Machine-learning estimates (not first-principles results).

ML-r2SCAN+rVV10 run on Hf(0001)/rhombohedral oxyfluoride-type YOF(0001) (remark: this method failed a lab check) finished: work of interfacial separation per unit area = 0.79 J/m²
ML-r2SCAN+rVV10 run on Cr(110)/pseudobrookite-type Ta3N5(110) (remark: this method failed a lab check) finished: work of interfacial separation per unit area = 2.53 J/m²
ML-r2SCAN+rVV10 run on Cu(001) on VC(110) (rock salt structure) (remark: this method failed a lab check) finished: work of interfacial separation per unit area = 3.65 J/m²
ML-r2SCAN+rVV10 run on Na(110) on Al2O3(11−20) (corundum structure) (remark: this method failed a lab check) finished: work of interfacial separation per unit area = 0.78 J/m²
ML-r2SCAN+rVV10 run on CoAl(110)/rock salt-type SrO(110) (remark: this method failed a lab check) finished: work of interfacial separation per unit area = 1.49 J/m²
ML-r2SCAN+rVV10 run on Re(0001)/BN(0001) (layered boron nitride type) (remark: this method failed a lab check) finished: work of interfacial separation per unit area = 0.62 J/m²
ML-r2SCAN+rVV10 run on Mo(110)/calcite-type MgCO3(10−14) (remark: this method failed a lab check) finished: work of interfacial separation per unit area = 0.75 J/m²
ML-r2SCAN+rVV10 run on Fe(110)/CuAl2-type Mo2B(101) (remark: this method failed a lab check) finished: work of interfacial separation per unit area = 4.78 J/m²
ML-r2SCAN+rVV10 run on Ga(010)/Ca-terminated orthorhombic perovskite-type CaTiO3(010) (remark: this method failed a lab check) finished: work of interfacial separation per unit area = 0.89 J/m²
ML-r2SCAN+rVV10 run on CuAu(101)/β-NaFeO2-type LiGaO2(100) (remark: this method failed a lab check) finished: work of interfacial separation per unit area = 1.48 J/m²
ML-r2SCAN+rVV10 run on Re(0001)/Sc-terminated aluminium diboride-type ScB2(0001) (remark: this method failed a lab check) finished: work of interfacial separation per unit area = 4.12 J/m²
ML-r2SCAN+rVV10 run on Bi(0001) on Hf-ended SrHfO3(101) (orthorhombic perovskite structure) (remark: this method failed a lab check) finished: work of interfacial separation per unit area = 0.45 J/m²
ML-r2SCAN+rVV10 run on Fe(110)/wolframite-type MgWO4(−111) (remark: this method failed a lab check) finished: work of interfacial separation per unit area = 1.44 J/m²
ML-r2SCAN+rVV10 run on Ni(001)/V-terminated A15-type V3Si(111) (remark: this method failed a lab check) finished: work of interfacial separation per unit area = 4.74 J/m²
ML-r2SCAN+rVV10 run on Mg(0001)/M′-fergusonite-type YTaO4(−111) (remark: this method failed a lab check) finished: work of interfacial separation per unit area = 0.72 J/m²
ML-r2SCAN+rVV10 run on V(110) on CeO2(111) (fluorite structure) (remark: this method failed a lab check) finished: work of interfacial separation per unit area = 3.30 J/m²
ML-r2SCAN+rVV10 run on Sr(111) on Re-ended ReB2(0001) (rhenium diboride structure) (remark: this method failed a lab check) finished: work of interfacial separation per unit area = 2.04 J/m²
ML-r2SCAN+rVV10 run on Ru(0001)/Ga2O3(100) (β-gallia type) (remark: this method failed a lab check) finished: work of interfacial separation per unit area = 1.14 J/m²
ML-r2SCAN+rVV10 run on Tl(0001)/Si-terminated caesium chloride-type RuSi(111) (remark: this method failed a lab check) finished: work of interfacial separation per unit area = 1.47 J/m²
ML-r2SCAN+rVV10 run on Ni(001)/B-terminated aluminium diboride-type NbB2(0001) (remark: this method failed a lab check) finished: work of interfacial separation per unit area = 4.88 J/m²
ML-r2SCAN+rVV10 run on Zr(0001)/K2NiF4-type Sr2TiO4(001) (remark: this method failed a lab check) finished: work of interfacial separation per unit area = 1.66 J/m²
ML-r2SCAN+rVV10 run on Ir(111) on AlF3(01−12) (rhombohedral trifluoride structure) (remark: this method failed a lab check) finished: work of interfacial separation per unit area = 0.38 J/m²
ML-r2SCAN+rVV10 run on CoAl(110)/δ-MoN-type MoN(10−11) (remark: this method failed a lab check) finished: work of interfacial separation per unit area = 3.45 J/m²
ML-r2SCAN+rVV10 run on CuAu(101)/scheelite-type PbWO4(101) (remark: this method failed a lab check) finished: work of interfacial separation per unit area = 0.57 J/m²